Surrogate-model predictions

Calculations on the tetragonal W2B(001)/cubic ThP(100) interface with ML-estimated r2SCAN+rVV10 yield a W_sep of 3.14 J m⁻².

Calculations on P63/mmc CrSb(0001) on P4/mmm MnIr(110) with ML-estimated r2SCAN+rVV10 yield a W_sep of 2.97 J m⁻².

Calculations on the hexagonal La(0001)/cubic MgAu(110) interface with ML-estimated r2SCAN+rVV10 yield a W_sep of 2.01 J m⁻².

Calculations on the hexagonal Ti3Al(0001)/cubic Nb(100) interface with ML-estimated r2SCAN+rVV10 yield a W_sep of 3.91 J m⁻².

With ML-estimated r2SCAN+rVV10, we obtain for the cubic Cu(111)/orthorhombic Cu2SnTe3(101) interface a W_sep of 1.52 J m⁻².

With ML-estimated r2SCAN+rVV10, we obtain for the orthorhombic TaB(010)/hexagonal Ti2GaC(0001) interface a W_sep of 5.42 J m⁻².

Calculations on P-6m2 WC(10-10) on P63/mmc Ru(0001) with ML-estimated r2SCAN+rVV10 yield a W_sep of 5.42 J m⁻².

Calculations on the rhombohedral BaTiF6(10-10)/cubic K3OI(100) interface with ML-estimated r2SCAN+rVV10 yield a W_sep of 0.88 J m⁻².